Properties predicted by machine learning for possibly hypothetical materials (not calculations).

We ran ML-r2SCAN with hybrid band edges on MoSe2 monolayer covered by amorphous La0.7Hf0.3O1.41N0.16 (remark: a learned potential made the glass; this method failed a lab check) and found that its electron barrier is 2.99 eV. We ran ML-r2SCAN+rVV10 on the In2TeSe2(100) surface (I41md) and found that its ionization potential is 5.51 eV. When the Li (110)/Mo2C (110) interface is calculated with ML-r2SCAN+rVV10 (remark: this method failed a lab check), the work of separation is 2.50 J/m². We ran ML-r2SCAN+rVV10 with HSE06 band edges on a film of HfSi2 (010) on Sc6P (10-11) (R-3m) (remark: this method failed a lab check) and found that its electron barrier is 0.67 eV. We ran ML-r2SCAN+rVV10 on LaY3H2Br6Cl4 (P21/c) and found that its predicted band gap is 3.85 eV. When the (001) surface of AgScIr2O6 (P-1) is calculated with ML-r²SCAN, the work function is 4.53 eV. When the Na2ZnB6O11(021) surface (C2/c) is calculated with ML-r²SCAN, the ionization potential is 6.13 eV. When the (111) facet of zinc palladium antimonide (ZnPd2Sb) (Fm-3m) is calculated with ML-r²SCAN, the surface energy is 0.72 J/m². We ran ML-r²SCAN on copper osmium oxide (CuOsO3) (C2/m) and found that its predicted band gap is 0.00 eV. When the Sn-Co-V compound SnCo2V9 (P6/mmm) is calculated with ML-r²SCAN, the resistivity at 300 K is 103 μΩ cm. We ran ML-RPBE on the (01-12) facet of zirconium technetium germanide (ZrTc4Ge2) (R-3m) and found that its adsorption energy of CO by RPBE is -1.93 eV. We ran ML-HSE06+SOC on the junction between InSb0.5P0.5 and Ga0.75Al0.25Sb, strained to AlP0.0625Sb0.9375 (001) (remark: this method failed a lab check) and found that its hole barrier from the first layer into the second is -0.20 eV.